Surrogate-model predictions

{"formula": "orthorhombic AgCuS (010)/cubic GaAs (100)", "xc": "estimated r2SCAN+rVV10", "work of separation (WoS) [J/m^2]": 1.29}
{"formula": "hexagonal Ti2GaC (0001)/rhombohedral GeSb2Te4 (0001)", "xc": "estimated r2SCAN+rVV10", "remark": "this method failed a lab check: work of separation", "work of separation (WoS) [J/m^2]": 2.4}
{"formula": "Pm-3m CsAu(100) on Imma Zn2SnO4(001) [spinel (100)]", "xc": "estimated r2SCAN+rVV10", "work of separation (WoS) [J/m^2]": 1.03}
{"formula": "tetragonal MnPd (101)/cubic Cu3NbS4 (110)", "xc": "estimated r2SCAN+rVV10", "remark": "this method failed a lab check: work of separation", "work of separation (WoS) [J/m^2]": 1.55}
{"formula": "trigonal Tm2O2S (0001)/trigonal Li2ZrF6 (10-11)", "xc": "estimated r2SCAN+rVV10", "work of separation (WoS) [J/m^2]": 0.68}
{"formula": "fcc Pt (111)/hexagonal Mn5Ge3 (10-10)", "xc": "estimated r2SCAN+rVV10", "work of separation (WoS) [J/m^2]": 4.07}
{"formula": "cubic GaAs (100)/cubic PrN (100)", "xc": "estimated r2SCAN+rVV10", "work of separation (WoS) [J/m^2]": 1.1}
{"formula": "Fm-3m Al(111) on Ibam Ba2ZnBi2(011)", "xc": "estimated r2SCAN+rVV10", "remark": "this method failed a lab check: work of separation", "work of separation (WoS) [J/m^2]": 0.96}